ML estimates (not first-principles results).

Sn2Pd2CuAuGa2 (space group P-3m1, No. 164) by ML-r2SCAN meta-GGA => g(E_F) 0.33 per eV per atom
Y3Mn3BiTe3Se2 (space group P4/mmm, No. 123) by ML-r2SCAN+rVV10 => g(E_F) 0.25 per eV per atom
K2Np2PuS6 (space group C2/m, No. 12) by ML-r2SCAN+rVV10 => g(E_F) 0.29 per eV per atom
BaY2LaIr (space group P4/mmm) by ML-r2SCAN meta-GGA => g(E_F) 1.0 per eV per atom